# Values estimated by a neural network (not first-principles results)

With ML-r2SCAN+rVV10, we obtain for rhombohedral RbLuO2(10-14) on top of B2 NdCd(110) a shortest distance across the interface of 2.32 Å.

Calculations on trigonal Ta2C(0001) on top of orthorhombic ZnSiN2(010) with ML-r2SCAN+rVV10 yield a shortest distance across the interface of 2.12 Å.

With ML-r2SCAN+rVV10, we obtain for hexagonal CrSb(10-11) on top of chalcopyrite MgGeP2(110) a shortest distance across the interface of 2.34 Å.

Calculations on C2/m MgV2O6(001) on Pnma FeB(210), fit 2 with ML-r2SCAN+rVV10 yield a shortest distance across the interface of 1.70 Å.

With ML-r2SCAN+rVV10, we obtain for cubic CdSe(100) on top of cubic BeS(100) a shortest distance across the interface of 2.24 Å.

Calculations on P-4m2 HgCdTe2(100) [zincblende (110)] on Fm-3m CoSi2(110) with ML-r2SCAN+rVV10 yield a shortest distance across the interface of 2.48 Å.

With ML-r2SCAN+rVV10, we obtain for orthorhombic SiS2(010) on top of polar orthorhombic ZrO2(100) a shortest distance across the interface of 3.01 Å.

Calculations on tetragonal ZnSnAs2(110) on top of cubic CdTe(110) with ML-r2SCAN+rVV10 yield a shortest distance across the interface of 2.60 Å.

Calculations on P42/mnm RuO2(100) on F-43m AlAs(110) with ML-r2SCAN+rVV10 yield a shortest distance across the interface of 1.71 Å.

Calculations on cubic KHgF3(100) on top of cubic GaAs(110) with ML-r2SCAN+rVV10 yield a shortest distance across the interface of 1.81 Å.

With ML-r2SCAN+rVV10, we obtain for P63/mmc Tl(10-10) on I-42d CuInSe2(110) a shortest distance across the interface of 2.81 Å.

Calculations on orthorhombic OsAs2(001) on top of tetragonal CuGaSe2(101) with ML-r2SCAN+rVV10 yield a shortest distance across the interface of 2.36 Å.

With ML-r2SCAN+rVV10, we obtain for cubic KCl(110) on top of cubic SrN2O6(111) a shortest distance across the interface of 2.68 Å.

Calculations on body-centered cubic Nb(100) on top of orthorhombic Si2N2O(110) with ML-r2SCAN+rVV10 yield a shortest distance across the interface of 2.11 Å.

Calculations on hexagonal BN(0001) on top of NaCl-type KI(100) with ML-r2SCAN+rVV10 yield a shortest distance across the interface of 3.51 Å.

Calculations on cubic Rb2S(111) on top of SiO2(001) [P41212] with ML-r2SCAN+rVV10 yield a shortest distance across the interface of 2.12 Å.

With ML-r2SCAN+rVV10, we obtain for face-centered cubic Rh(100) on top of monoclinic ZrSe3(001), fit 2 a shortest distance across the interface of 2.41 Å.

Calculations on trigonal MgCl2(0001) on top of cubic Si(111) with ML-r2SCAN+rVV10 yield a shortest distance across the interface of 3.54 Å.

With ML-r2SCAN+rVV10, we obtain for monoclinic Al2O3(100) on top of tetragonal BaMoO4(001) a shortest distance across the interface of 2.02 Å.

With ML-r2SCAN+rVV10, we obtain for cubic TiRu(100) on top of defect chalcopyrite ZnAl2Se4(100) a shortest distance across the interface of 2.46 Å.

With ML-r2SCAN+rVV10, we obtain for cubic Si(110) on top of orthorhombic GeSe(100), fit 2 a shortest distance across the interface of 2.34 Å.

With ML-r2SCAN+rVV10, we obtain for Fm-3m NaCl(100) on I4/mcm RbN3(112), fit 4 a shortest distance across the interface of 2.50 Å.

With ML-r2SCAN+rVV10, we obtain for hexagonal K3As(0001) on top of hexagonal InGaO3(0001) a shortest distance across the interface of 2.53 Å.

With ML-r2SCAN+rVV10, we obtain for Pmmn Ag3Sn(001) on F-43m BN(110) a shortest distance across the interface of 2.40 Å.